formula & symmetry & system & functional & adsorption energy of S by HSE06+D4 [eV] \\
\hline
rhombohedral Zn₂SiS₂ & R3m, No. 160 & (112̄0)-oriented surface & an ML model of the study of adsorption in HSE06+D4 (starting from r²SCAN's structures) & -0.46 \\